Estimates, from a fitted model

For each compound: ML-estimated formation enthalpy [eV/atom]; ML-estimated volume per atom [Å³]
Co₂SiO₅ | -1.96, 10.3
La₃Au | -0.46, 32
Cr₀.₉₄Mn₀.₀₆P | -0.62, 12.7
LiH₂NSe₃ | -0.30, 18.2
Sn₂Ni | -0.24, 19.4
W₄F | -0.28, 14.7
Eu₅Ge₃ | -0.81, 30
Na₂TiCl₆ | -1.93, 25
AlBV | -0.52, 11.0
Cd₀.₇₅Hg₀.₂₅Cl₂ | -1.19, 26
PtH (Fm-3m) | 0.09, 8.8
I₃Pb | -0.48, 42
Cs₂SiH₆ | -0.24, 18.3
SrTl₂S₂ | -1.17, 29
Co₃Si₂ | -0.44, 11.4
Sr₄Nb | 0.12, 47
KCs₂PrCl₆ | -2.48, 36
CsEu2CuBr2Cl5 | -2.17, 29
LaSi₁.₁Ni₃.₉ | -0.54, 14.7
YBa | -0.01, 46
SrAs₆ | -0.34, 26
DyTa₂BiO₈ | -2.90, 13.2
PtSiCo₂ | -0.41, 12.0
Al₀.₁Ga₀.₉CoO₂.₉₆₈ | -1.83, 9.2